formula; space group; functional; static dielectric constant ε_0
PbIn₆HfB₈O₂₄; R3̄; ML-DFT-r2SCAN; 13.8
CaSe; Fm3̄m; ML-r2SCAN and r2SCAN+rVV10; 10.5
Ga₄CaBaS₈; Imm2; ML-DFT-r2SCAN; 11.8
Si₂VO₆; C2/c; ML-r2SCAN+U, with HSE06's ε∞; 9.8